Estimates, from a fitted model

Columns: ML-estimated thermal conductivity [W/(m K)]; ML-estimated heat of formation [eV/atom]
Na0.36Au0.09Ag0.5InS2 0.9 -0.72
Al2GeO5 8 -2.9
Pr2Y2P2O11 2.6 -3.6
monoclinic ordered Cs0.5Li1.5Se (C2/m) 1.6 -1.4
orthorhombic O2RbSb (Pbcm) 1.5 -1.7
Ca0.541Mg0.011Cd0.273Sr0.175H2 2.2 -0.44
hexagonal Dy2As7Rh12 (P63/m) 6.1 -0.72
cubic CoGe3 (Im-3) 16 -0.10
Y2CrCl2O5 2.9 -2.8
ScNiS 12 -1.3
YbH5Se2O8 2.0 -1.5
Cd0.03Zn0.97Te 7.5 -0.60
KSr3Be3B3O9F4 2.0 -3.2
Cs2BaF4 0.9 -3.4
Li0.14Na0.86AsSe2 0.78 -0.61
In2PbSe4 0.72 -0.59
S3V2 3.1 -1.1
HO3N 2.1 -0.43
CrSnTe3 1.2 -0.31
Al4SiTe4 1.9 -0.47
Tb3GaN4 3.8 -1.5
Se0.95S0.05 1.1 0.03
Cd0.5Zn0.5O 10 -1.5
orthorhombic Sc3LaO6 (Cmc21) 3.8 -3.9
Os2FeHo6 1.3 -0.28
Ta4As6O19 2.5 -2.1
NbTi0.98Zr0.02GaO6 2.8 -2.8
RbZrGeF7 0.9 -3.3
LaTl4Ga3Te6Se2 0.34 -0.65
La2AsBr2 7.4 -2.0
Sr2Ta6Ir2O21 2.0 -2.7
monoclinic SrAsS3 (P21/c) 1.1 -1.1